ML estimates

monoclinic Ca8ZnIn2 (C2/m) | ML-DFT (r2SCAN) | largest principal plasma frequency 2.0 eV
orthorhombic Fe2PtSi4 (Cmcm) | ML-DFT (r2SCAN) | ν 0.29
orthorhombic RbBaRhF6 (Imma) | ML-r2SCAN shifted to the HSE06 gap | ideal PCE at 0.5 μm absorber thickness (direct transitions only) 0 %
triclinic Ag3CdF8 (P1) | ML-PBEsol+U | largest thin-film piezoelectric coefficient e_31,f 0.21 C/m2